Machine-learning estimates, not calculations

CaO(100) [Fm-3m] grown on SrIn2O4(001) [Pnma]; ML-r2SCAN+rVV10; ideal work of separation 1.26 J/m2
TiN(100) [Fm-3m] grown on LaMg2(100) [Fd-3m]; ML-r2SCAN+rVV10; ideal work of separation 1.88 J/m2